Machine-learning estimates, not calculations

Compound & Functional & Remark & Result \\
\hline
Cd(0001)/ZnTiO$_{3}$(10$\bar{1}$4) stack & estimated r2SCAN+rVV10 & this method failed a lab check: a work of adhesion's change between two substrates & interfacial cleavage energy 0.6 J/m^2 \\
Ni(111)/CaTiO$_{3}$(100) stack & estimated r2SCAN+rVV10 & this method failed a lab check: a work of adhesion's change between two substrates & interfacial cleavage energy 1.3 J/m^2 \\
W(100) (Im$\bar{3}$m) on top of Gd$_{2}$BiO$_{2}$(103) (I4/mmm) & estimated r2SCAN+rVV10 & - & work of separation (WoS) 3 J/m^2 \\
Ba$_{3}$SnO(111) (Pm$\bar{3}$m) on top of ZrTe(10$\bar{1}$0) (P$\bar{6}$m2) & estimated r2SCAN+rVV10 & - & work of separation (WoS) 1.2 J/m^2 \\
Ta(110)/Y$_{2}$Si$_{2}$O$_{7}$(110) stack & estimated r2SCAN+rVV10 & this method failed a lab check: a work of adhesion's change between two substrates & interfacial cleavage energy 1.6 J/m^2 \\
NdSF(001) (P4/nmm) on top of AlAs(110) (F$\bar{4}$3m) & estimated r2SCAN+rVV10 & - & work of separation (WoS) 0.8 J/m^2 \\
P21/m Pt6Si5(001) on Pm-3m AuZn(110) & estimated r2SCAN+rVV10 & - & work of separation (WoS) 2.6 J/m^2 \\
NiAs(10$\bar{1}$0) (P6$_{3}$/mmc) on top of Ru$_{7}$B$_{3}$(0001) (P6$_{3}$mc) & estimated r2SCAN+rVV10 & - & work of separation (WoS) 3.3 J/m^2 \\
CaNb$_{2}$O$_{6}$(100) (Pbcn) on top of Rb$_{2}$Te(111) (Fm$\bar{3}$m) & estimated r2SCAN+rVV10 & - & work of separation (WoS) 1 J/m^2 \\
I-4 Ti3Ge(101) on P-421c Pd4S(100) & estimated r2SCAN+rVV10 & - & work of separation (WoS) 4.5 J/m^2 \\
Sc(0001)/AlF$_{3}$(11$\bar{2}$0) stack & estimated r2SCAN+rVV10 & this method failed a lab check: a work of adhesion's change between two substrates & interfacial cleavage energy 1.3 J/m^2 \\
Pr$_{2}$O$_{2}$S(01$\bar{1}$1) (P$\bar{3}$m1) on top of As$_{2}$Te$_{3}$(001) (C2/m) & estimated r2SCAN+rVV10 & - & work of separation (WoS) 0.5 J/m^2 \\
Nb$_{5}$Si$_{3}$(100) (I4/mcm) on top of YAg(100) (Pm$\bar{3}$m) & estimated r2SCAN+rVV10 & - & work of separation (WoS) 3.2 J/m^2 \\
Li(110)/corundum-type Al$_{2}$O$_{3}$(0001) stack & estimated r2SCAN+rVV10 & this method failed a lab check: a work of adhesion's change between two substrates & interfacial cleavage energy 2 J/m^2 \\
CaMg$_{2}$Bi$_{2}$(0001) (P$\bar{3}$m1) on top of RhF$_{3}$(01$\bar{1}$2) (R$\bar{3}$c) & estimated r2SCAN+rVV10 & - & work of separation (WoS) 2.2 J/m^2 \\
CaF$_{2}$(111) (Fm$\bar{3}$m) on top of CsCuO(110) (Cmcm) & estimated r2SCAN+rVV10 & - & work of separation (WoS) 0.2 J/m^2 \\
NbPd$_{3}$(101) (I4/mmm) on top of FeAl$_{6}$(111) (Cmcm) & estimated r2SCAN+rVV10 & - & work of separation (WoS) 3.9 J/m^2 \\
KNdTe$_{2}$(10$\bar{1}$4) (R$\bar{3}$m) on top of MgGeP$_{2}$(110) (I$\bar{4}$2d) & estimated r2SCAN+rVV10 & - & work of separation (WoS) 0.5 J/m^2 \\
CoSn$_{2}$(100) (I4/mcm) on top of Sn(110) (I4$_{1}$/amd) & estimated r2SCAN+rVV10 & - & work of separation (WoS) 1.3 J/m^2 \\
Y$_{2}$BiO$_{2}$(001) (I4/mmm) on top of ZnSe(110) (F$\bar{4}$3m) & estimated r2SCAN+rVV10 & this method failed a lab check: work of separation & work of separation (WoS) 1.7 J/m^2 \\
F-43m CdS(110) on Fd-3m Ca2Nb2O7(110) & estimated r2SCAN+rVV10 & - & work of separation (WoS) 0.4 J/m^2 \\
Fd-3m Si(111) on I4/mmm Sm2O2Te(101) & estimated r2SCAN+rVV10 & - & work of separation (WoS) 1.4 J/m^2 \\
CaMg$_{2}$Bi$_{2}$(0001) (P$\bar{3}$m1) on top of InP(110) (F$\bar{4}$3m) & estimated r2SCAN+rVV10 & - & work of separation (WoS) 0.9 J/m^2 \\
Li(110)/Zr-terminated Zr$_{2}$SnC(0001) stack & estimated r2SCAN+rVV10 & this method has passed no lab check, and failed one on pairs that react & interfacial cleavage energy 2 J/m^2 \\